Estimates for ideal, clean interfaces

Fm-3m Ag(100) on Pm-3m TmAu(110)
functional: ML-predicted r2SCAN+rVV10
work per unit area to separate the interface into two free surfaces: 2.3 J m⁻²

Al(100) [Fm-3m] grown on RbSmSe2(10-14) [R-3m]
functional: ML-predicted r2SCAN+rVV10
remark: this method failed a lab check: work of separation
work per unit area to separate the interface into two free surfaces: 0.6 J m⁻²

Re(10-11) [P6_3/mmc] grown on Cu3Ge(001) [Pmmn]
functional: ML-predicted r2SCAN+rVV10
work per unit area to separate the interface into two free surfaces: 4 J m⁻²

Pnma FeB(110) on P-6m2 MoP(10-11)
functional: ML-predicted r2SCAN+rVV10
work per unit area to separate the interface into two free surfaces: 3.6 J m⁻²

Hf3Ge2(110) [P4/mbm] grown on Sr2Sn(100) [Pnma]
functional: ML-predicted r2SCAN+rVV10
remark: this method failed a lab check: work of separation
work per unit area to separate the interface into two free surfaces: 1.7 J m⁻²

I-4 Ti3Ge(101) on Pm-3m TmTl(110)
functional: ML-predicted r2SCAN+rVV10
work per unit area to separate the interface into two free surfaces: 2.5 J m⁻²

P63/mmc Re(0001) on Fd-3m MgCu2(111)
functional: ML-predicted r2SCAN+rVV10
work per unit area to separate the interface into two free surfaces: 4.2 J m⁻²

P63mc ZnO(11-20) on Fdd2 Ag2O3(010)
functional: ML-predicted r2SCAN+rVV10
work per unit area to separate the interface into two free surfaces: 1.5 J m⁻²